Wherever a method is named below, the value is a machine-learned estimate of what it would give, not a calculation or measurement. Some random noise has been added.

The predicted relaxed separation energy per unit area for the NiAl(110)/CuAl2-type Ni2B(112) stack with F at a coverage of 1/3 ML between the layers (remark: this method has passed no lab check, and failed one on pairs that react), using ML-r2SCAN+rVV10, is 1.8 J/m2.
System: a single O interstitial at the interface of amorphous Ti0.8Zr0.2O2 on Ge(001) (remark: an idealized interface; a learned potential made the glass); functional: ML-r2SCAN; dopant segregation energy (positive if the dopant prefers the semiconductor interior to every interface site): -0.8 eV.
Checked the ML-HSE06 pair dissociation energy (energy needed to split the neutral pair into isolated neutral defects) for the Te_P substitutional defect and a single Be atom replacing In on neighbouring sites in zinc-blende InP and got 1.7 eV.
ML-HSE06 predicts the interstitial detachment energy (cost of moving the added interstitial far from the cluster, all species neutral) for a dopant-vacancy complex of composition As3V in germanium after capturing Zn at an interstitial site to be about 3.9 eV.
Within ML-HSE06, the binding energy (cost of moving the two defects far apart, all species neutral) for tetragonal SrTiO3 containing N at a site normally held by O and one Re atom in place of a host Ti atom as nearest neighbours comes to 1.48 eV.
The ML-HSE06 prediction for the pair binding energy of substitutional F on the Ge site and the Ba-on-Ge substitution in adjacent positions in the Ge lattice (remark: all defects neutral) is about 3.4 eV.
The ML-HSE06 data give the neutral-pair binding energy for the nearest-neighbour configuration of Na occupying one Si site and an extra S atom between lattice sites in SiGe, ordered as zinc blende (the real alloy is random) as 2.4 eV.
Within the ML-r2SCAN+rVV10 approximation, the work of separation after relaxation for the Ag(001)/Ta-ended ε-TaN-type TaN(0001) stack with 6.0 Ti atoms per square nanometre between the layers (remark: this method has passed no lab check, and failed one on pairs that react) takes the value 3.32 J/m².
Modelling a single Ti atom replacing Ga next to Hf at a site normally held by Ga in GaP with ML-HSE06, one finds that the pair binding energy (energy of the isolated neutral defects minus that of the neutral pair) is about 0.8 eV.
For the Sn(100)/Si3N4(0001) (β-silicon nitride structure) boundary decorated with 1/3 ML of S (remark: this method failed its lab check), the ML-r2SCAN+rVV10 relaxed interfacial work of separation is 0.9 J/m2.
ML-r2SCAN interfacial dopant segregation energy for S on the Si sublattice at the GdSi/SiGe(001) interface (remark: an idealized interface): about -6.9 eV.
Applied to a complex of interstitial Au and Co at an interstitial site at nearest-neighbour separation in Ge (Fd-3m), ML-HSE06 gives the defect binding energy (pair and separate parts all uncharged, positive means bound) as 0.7 eV.
The entry for Pd(111) on α-MoB-type MoB(112) with 2.6 Ti atoms per square nanometre where the two meet (remark: this method has passed no lab check, and failed one on pairs that react) records the ML-r2SCAN+rVV10 interfacial work of separation (both surfaces relaxed, impurity retained by the one that binds it more strongly) as 3.5 J/m².
The table lists the ML-HSE06 pair binding energy (neutral charge states, negative if unbound) for interstitial Pt paired with a single Mg atom replacing Ge at nearest-neighbour distance in SiGe as about 3.70 eV.
We report the ML-r2SCAN bulk-to-interface transfer energy (dopant energy at the best interface site minus that in the semiconductor) for Ga on a host lattice site in the interfacial region of Lu (hcp)/Si(110) (remark: an idealized interface) as about -1.0 eV.
ML-HSE06 | Zn at an interstitial site adjacent to the Bi-on-Si substitution in SiGe, ordered as zinc blende (the real alloy is random) | binding energy (cost of moving the two defects far apart, all species neutral) | 0.5 eV
